Output of a DFT surrogate

| Formula | Functional | Remark | Effective work function of the metal on the dielectric [eV] |
|---|---|---|---|
| interface between Zr3Cu and Al2O3 | ML-DFT-r2SCAN | a learned potential made the glass; this method failed a lab check | 3.7 |
| interface between AlBe and HfO2 | ML-DFT-r2SCAN | a learned potential made the glass; this method failed a lab check | 3.5 |
| interface between HfPt and ZrO2, with 4.5 O/nm² at the interface | ML-DFT-r2SCAN | a learned potential made the glass; this method failed a lab check | 3.7 |
| interface between MnTi and HfO2, with 2 O/nm² at the interface | ML-DFT-r2SCAN | a learned potential made the glass; this method failed a lab check | 3.7 |
| interface between Mo3Si and SiO2 | ML-DFT-r2SCAN | a learned potential made the glass; this method failed a lab check | 4.1 |
| interface between crystalline Ti3Ag and ZrO2, with 4.5 O/nm² at the interface | ML-DFT-r2SCAN | a learned potential made the glass; this method failed a lab check | 3.6 |
| Sr3Ni on amorphous HfSiO4 | ML-DFT-r2SCAN | a learned potential made the glass; this method failed a lab check | 3.6 |
| interface between crystalline Ag3Pt and HfO2 | ML-DFT-r2SCAN | a learned potential made the glass; this method failed a lab check | 4.7 |
| interface between Mn3Pt and ZrO2, with 7 O/nm² at the interface | ML-DFT-r2SCAN | a learned potential made the glass; this method failed a lab check | 5.0 |
| interface between Ir3Ni and SiO2 | ML-DFT-r2SCAN | a learned potential made the glass; this method failed a lab check | 4.8 |
| interface between largely disordered CrHf and ZrO2 | ML-DFT-r2SCAN | a learned potential made the glass; this method failed a lab check | 3.6 |
| interface between Pd3Ta and HfSiO4, with 2 O/nm² at the interface | ML-DFT-r2SCAN | a learned potential made the glass; this method failed a lab check | 4.8 |
| interface between crystalline LuAlN2 and Al2O3 | ML-DFT-r2SCAN | a learned potential made the glass; this method failed a lab check | 3.7 |
| interface between crystalline Ca3Ru and HfSiO4, with 4.5 O/nm² at the interface | ML-DFT-r2SCAN | a learned potential made the glass; this method failed a lab check | 3.7 |
| Bi3Co on amorphous SiO2 | ML-DFT-r2SCAN | a learned potential made the glass; this method failed a lab check | 4.0 |
| interface between Al3V and ZrO2 | ML-DFT-r2SCAN | a learned potential made the glass; this method failed a lab check | 3.7 |